Output of a DFT surrogate for materials that may not exist.

We ran ML-r²SCAN on a learned potential's paths on O interstitial migration in Pt2GaO (P63/mmc, No. 194) (path: the easiest) and found that its diffusion barrier is 1.15 eV.